Surrogate-model predictions

When vacancy-mediated nitrogen diffusion on the carbon sublattice in 4H-silicon carbide (q=0) is calculated with ML-HSE06, the migration barrier is 3.7 eV.
When vacancy-mediated tantalum diffusion on the aluminum sublattice in wurtzite aluminum nitride (q=-1) is calculated with ML-predicted r2SCAN, the migration barrier is 2.99 eV.